A fitted model's guesses for possibly hypothetical materials

Compound, Space group, System, Theory, Ionisation energy [eV]
LaVO₃ (100), "Pnma, no. 62", from the bulk band edges, ML-r²SCAN+U, 4.10
NaGaGeAs₂ (101̄1), "R3m, no. 160", from the bulk band edges, ML-HSE, 3.92
Si₂Te₅ (201̄), "C2/m, no. 12", from the bulk band edges, ML-r²SCAN+rVV10, 4.87
Si₁₅O₈N₁₄ (100), "Cmc2₁, no. 36", from the bulk band edges, ML-HSE, 8.16
K₂ZrSe₅S₂ (001), "P2₁2₁2₁, no. 19", from the bulk band edges, ML-HSE, 5.17
SnGe3S6, P21, "(010) surface, from the bulk band edges", ML-HSE, 6.17
LaAgNb₂O₇ (102), "P4/mmm, no. 123", from the bulk band edges, ML-r²SCAN, 5.92
ScInO₃ (112̄0), "P6₃cm, no. 185", from the bulk band edges, ML-r²SCAN, 6.24
Cu₃Fe₄(PO₄)₆ (010), "P1̄, no. 2", from the bulk band edges, ML-HSE, 8.47
Ca10Mg2Zn3Bi5As5, P21/m, "(001) surface, from the bulk band edges", ML-r²SCAN, 3.02
LuFeTeO6, P-31c, "(10-12) surface, from the bulk band edges", ML-HSE, 8.26
Sr₂CSeN (001), "I4₁/amd, no. 141", from the bulk band edges, ML-HSE, 3.92